Crystal & Symmetry & Case & Functional & Remark & Ionization energy [eV] \\
\hline
LiInSnP$_{2}$S & No. 29 & (101) slab & ML-r²SCAN+rVV10 & - & 5.42 \\
LaPm$_{2}$Ti$_{3}$VO$_{13}$ & No. 216 & (110) slab & ML-DFT (r2SCAN) & 4f levels left out & 6.75 \\